Machine-learning estimates, not calculations

Crystal; Functional; Interface separation energy [J m-2]
Pm-3m Sc3InN(110) with a Pm-3m SmRh(110) overlayer; ML-r²SCAN+rVV10; 2.55